Surrogate-model predictions (not calculations):

With ML-r2SCAN, we obtain for monoclinic As6 Hg1 Si3 Zn2 (No. 5) an E$_{form}$ of -0.2 eV atom⁻¹.
With ML-r2SCAN+rVV10, we obtain for KCuCl2 (R-3m) an E$_{form}$ of -1.4 eV atom⁻¹.